Surrogate-model predictions for materials that may not exist (not first-principles results).

Crystal & Symmetry & Case & Functional & Result \\
\hline
NbPd6Au2 intermetallic & P42/mnm & - & ML-r2SCAN & reflectance (450 nm) 62 % \\
tetragonal TiAl3(101)/cubic LaRu2(111) junction & - & - & ML-r2SCAN+rVV10 & shortest distance across 2.4 Å \\
La3Pd7Ag2 intermetallic & R-3m & - & ML-r2SCAN & colour CIELAB (L*) 79 \\
Sr2TiGeO5 & P21 & neutral V_O center & ML-r2SCAN & change of the net moment by a vacancy 0.00 μB \\
calcium manganese indium sulfide (CaMnIn4S8) & Cm & - & ML-r2SCAN+rVV10 & magnetisation 0.00 T \\
Sc3Mn4Ge4 & Immm & - & ML-r2SCAN & resistivity times mean free path 32 ×10⁻¹⁶ Ω m² \\
Mg6In13Ga2Ni6Au5 & R3 & - & ML-r2SCAN & absorption of a small sphere in water (400 to 700 nm) 12 μm²/μm³ \\
tetragonal Pd4Se(001)/hexagonal C(0001) junction & - & - & ML-r2SCAN+rVV10 & contact potential 0.4 eV \\